Estimated by a model fitted to DFT

ML-r2SCAN+rVV10 predicts that R-3c Zr3O(0001) on Fm-3m Pt(111) has a work of separation (WoS) of 5.78 J/m².
ML-r2SCAN+rVV10 gives DyH2(111)/Rb2PbCl6(111) (remark: this method failed a lab check: work of separation) a work of separation (WoS) of 2.02 J/m².